## LaZrBi intermetallic (space group C2/m, No. 12)
ML-r²SCAN results
phonon-limited resistivity at 300 K: 89 μΩ cm

## TiAg2Se2 (space group P-3m1)
ML-r²SCAN results
phonon-limited resistivity at 300 K: 64 μΩ cm

## La6Sc4Ti3Co9 intermetallic (space group Cmcm, No. 63)
ML-PBEsol + spin-orbit coupling results
phonon-limited resistivity at 300 K: 131 μΩ cm

## Sr7Bi4IrPt3 intermetallic (space group P4_2/mnm, No. 136)
ML-r²SCAN results
phonon-limited resistivity at 300 K: 91 μΩ cm

## In2SiSb4Pt7 (space group Immm, No. 71)
ML-r²SCAN results
phonon-limited resistivity at 300 K: 29 μΩ cm

## Hf3C2Te (space group P6_3/mmc, No. 194)
ML-PBEsol results
phonon-limited resistivity at 300 K: 20 μΩ cm

## magnesium gallium silicide Mg2GaSi (space group P2_1/m, No. 11)
ML-r²SCAN results
phonon-limited resistivity at 300 K: 24 μΩ cm

## aluminum hafnium nitride AlHf3N2 (space group P4_3, No. 78)
ML-r²SCAN results
phonon-limited resistivity at 300 K: 58 μΩ cm

## Ga3Ta2N6 (space group I4/mmm)
ML-r²SCAN results
phonon-limited resistivity at 300 K: 49 μΩ cm

## Ba3CaMg24Ga14 intermetallic (space group Cc, No. 9)
ML-r²SCAN results
phonon-limited resistivity at 300 K: 61 μΩ cm

## TiMn8Cr3Cu4N4 (space group P21/m)
ML-r²SCAN results
phonon-limited resistivity at 300 K: 76 μΩ cm

## Ti3Ta2Hf3C2N2 (space group P-4m2, No. 115)
ML-PBEsol results
phonon-limited resistivity at 300 K: 31 μΩ cm

## hafnium niobium nickel sulfide Hf8NbNi3S8 (space group F-43m, No. 216)
ML-r²SCAN results
phonon-limited resistivity at 300 K: 129 μΩ cm

## Al2Ta2Te5As (space group P-6m2, No. 187)
ML-PBEsol results
phonon-limited resistivity at 300 K: 109 μΩ cm

## palladium cesium sulfide Pd3Cs2S2 (space group R-3m, No. 166)
ML-PBEsol + spin-orbit coupling results
phonon-limited resistivity at 300 K: 84 μΩ cm

## BaSr6Ca5 intermetallic (space group Immm, No. 71)
ML-PBEsol results
phonon-limited resistivity at 300 K: 39 μΩ cm

## Cs3Sm2Mg6Bi5 (space group C222)
ML-PBEsol + spin-orbit coupling results
phonon-limited resistivity at 300 K: 73 μΩ cm

## Hf3FeIn2C2 (space group P3m1)
ML-PBEsol results
phonon-limited resistivity at 300 K: 24 μΩ cm

## yttrium rhodium phosphide YRh2P2 (space group I4/mmm, No. 139)
ML-PBEsol + spin-orbit coupling results
phonon-limited resistivity at 300 K: 37 μΩ cm

## manganese nickel nitride Mn16Ni47N (space group I4/mmm, No. 139)
ML-r²SCAN results
phonon-limited resistivity at 300 K: 9 μΩ cm

## nickel indium nitride NiIn6N4 (space group I4/mmm, No. 139)
ML-r²SCAN results
phonon-limited resistivity at 300 K: 34 μΩ cm

## YPdGe2 (space group Cmcm)
ML-r²SCAN results
phonon-limited resistivity at 300 K: 31 μΩ cm

## platinum antimonide PtSb (space group P6_3/mmc, No. 194)
ML-PBEsol + spin-orbit coupling results
phonon-limited resistivity at 300 K: 18 μΩ cm

## CaAuSc4 intermetallic (space group Cmcm, No. 63)
ML-r²SCAN results
phonon-limited resistivity at 300 K: 112 μΩ cm

## TbW2 intermetallic (space group P6_3/mmc, No. 194)
ML-r²SCAN results
phonon-limited resistivity at 300 K: 47 μΩ cm

## tin (space group Im-3, No. 204)
ML-r²SCAN results
phonon-limited resistivity at 300 K: 16 μΩ cm

## K2Zn3Bi3 intermetallic (space group P6_3/mcm, No. 193)
ML-PBEsol + spin-orbit coupling results
phonon-limited resistivity at 300 K: 93 μΩ cm

## scandium zirconium antimonide ScZrSb (space group P4/nmm, No. 129)
ML-PBEsol + spin-orbit coupling results
phonon-limited resistivity at 300 K: 39 μΩ cm

## ScMg2Co (space group Cmcm)
ML-r²SCAN results
phonon-limited resistivity at 300 K: 46 μΩ cm

## Zr8Si8Ge4Pd3Ru4 (space group C2/m)
ML-r²SCAN results
phonon-limited resistivity at 300 K: 91 μΩ cm

## LaCu2Zn5 (space group Immm)
ML-r²SCAN results
phonon-limited resistivity at 300 K: 19 μΩ cm

## Ir3O (space group P6322)
ML-r²SCAN results
phonon-limited resistivity at 300 K: 19 μΩ cm